Q: What does ML-DFT-r2SCAN give for GaSr2GeB3O6 (space group P213)?
A: The hole mass is 7 m0.